Rough figures, taken from calculations and perturbed at random

ferroelectric orthorhombic HfO2, vacancy left by a missing Hf atom paired with Ti on the Hf sublattice at nearest-neighbour distance by approximate HSE06 (remark: the host may rearrange around Ti_Hf–v_Hf(-1); Ti_Hf–v_Hf can rearrange into a lower defect) => -1/-2 ionization level above the VBM 2.04 eV
α-Al2O3, germanium on the aluminum site next to a Zr_Al substitution by approximate HSE06 => binding energy of the complex formed via Ge_Al(-1) + Zr_Al(-1) → Ge_Al–Zr_Al(-2) 1.31 eV
4H-SiC, nearest-neighbor pair of substitutional B on the Si sublattice and an Al atom occupying a Si site by approximate HSE06 => 0/-1 level, VBM-referenced 0.21 eV